CdSe$_{0.1875}$S$_{0.8125}$–AlSb$_{0.5625}$As$_{0.4375}$ heterointerface on a (110) GaSb substrate; ML-HSE06+SOC (remark: this method failed a lab check); hole barrier from the first layer into the second: -1.36 eV
GaAs0.375Sb0.625/Al0.1875In0.8125As on Ge(001); ML-HSE06+SOC (remark: this method failed a lab check); hole barrier from the first layer into the second: 0.61 eV
AlAs0.75Sb0.25/In0.25Al0.75As0.3125Sb0.6875 on InAs(001); ML-HSE06+SOC (remark: this method failed a lab check); hole barrier from the first layer into the second: -0.21 eV
GaSb$_{0.5}$As$_{0.5}$–AlSb$_{0.4375}$As$_{0.5625}$ heterointerface on a (001) InAs$_{0.875}$P$_{0.125}$ substrate; ML-HSE06+SOC (remark: this method failed a lab check); hole barrier from the first layer into the second: 0.50 eV
Al0.625Ga0.375As/GaP on AlAs0.0625P0.9375(001); ML-HSE06+SOC (remark: this method failed a lab check); hole barrier from the first layer into the second: 0.28 eV
GaSb$_{0.875}$As$_{0.125}$–ZnSe heterointerface on a (001) InP substrate; ML-HSE06+SOC (remark: this method failed a lab check); hole barrier from the first layer into the second: 1.51 eV
Ge$_{0.90625}$Si$_{0.09375}$–In$_{0.5625}$Al$_{0.4375}$As$_{0.0625}$P$_{0.9375}$ heterointerface on a (001) In$_{0.25}$Al$_{0.75}$As substrate; ML-HSE06+SOC (remark: this method failed a lab check); hole barrier from the first layer into the second: 1.19 eV
GaAs0.6875Sb0.3125/In0.6875Ga0.3125As0.5625P0.4375 on AlAs0.75Sb0.25(001); ML-HSE06+SOC (remark: this method failed a lab check); hole barrier from the first layer into the second: 0.43 eV